Estimates, from a fitted model

# ML-estimated band gap [eV]; ML-estimated melting point [K]
BBa₂Cl₂KO₃ [R32] = 6.01 1353
Cu₀.₃₃Eu₀.₆₇TiO₃ = 1.84 1780
ClCuPb = 1.42 683
La₀.₄₃Y₀.₅₇H₃ [Fm3̄m] = 2.25 1334
Mn2Cr2RuPbO16 = 1.28 920
Fe2Mn2O7 = 1.34 1561
As₂GeNa₂ = 1.30 891
Co₃Se₀.₀₂ZnO₃.₉₈ = 2.89 1776